# Surrogate-model predictions for known or invented materials (not simulated directly)

We ran ML-r2SCAN+rVV10 with HSE06 band edges on the chromium aluminum carbide (0001)/Bi<sub>12</sub>GeO<sub>20</sub> (110) interface (remark: this method failed a lab check) and found that its Schottky barrier height for electrons is 1.28 eV. We ran ML-r2SCAN on a neutral Al vacancy in SrZn2Al2 (space group I4/mmm) (Al-rich) and found that its E<sub>form</sub> is 1.57 eV. We ran ML-r2SCAN on Mg<sub>2</sub>Zn<sub>4</sub>Ag<sub>2</sub>Pd (space group Pmm2) and found that its estimated energy band gap is 0.00 eV. We ran ML-r2SCAN on Y2MnAg5IrPt2 (space group C2) and found that its Drude plasma energy ħΩ_p is 3.30 eV.